Estimates, from a fitted model

For each compound: ML-estimated lattice constant a [Å]; ML-estimated volume per atom [Å³]; ML-estimated bulk modulus K [GPa]; ML-estimated formation enthalpy [eV atom⁻¹]
HoGePt (P4/nmm) is 5.50 19.0 137 -1.15
Ca2Pd17 (R-3m) is 7.9 15.7 158 -0.23
ScRu4P2 (P42/mnm) is 8.0 14.0 219 -0.76
Ag0.45Cd0.55 (Fm-3m) is 5.50 18.8 76 -0.08
Sr3Ru2FeO9 (P63/mmc) is 5.09 12.2 148 -2.20
CrPRh (F-43m) is 6.08 13.3 177 -0.65
K3Ta3Ge2O13 (P-62m) is 9.8 14.2 111 -2.62
SrCo1.84Ni0.16As2 (I4/mmm) is 3.96 18.3 65 -0.62
CdGaS (P-62m) is 6.06 22 50 -0.63
Mo0.79Re0.21 (Im-3m) is 3.80 15.3 286 -0.01
Tl2Ge3TeO9 (P-3c1) is 8.0 16.1 47.4 -1.49
DyCr4Rh8 (I4/mmm) is 6.5 14.5 194 -0.24
K2Ni2W3O12 (P213) is 8.2 14.8 57 -2.07
Li0.24La0.76TiO3 (R-3c) is 5.57 11.8 159 -3.52
CoCrCl6 (R-3) is 6.07 22 20.6 -1.06
Cd2YbPt4 (I4/mmm) is 6.9 17.5 162 -0.61